Estimates for ideal, clean interfaces

- Pm-3m PdCu3(100) on P63/mmc Ti3AlC2(0001): ML-estimated r2SCAN+rVV10 interfacial work of separation 4.64 J m-2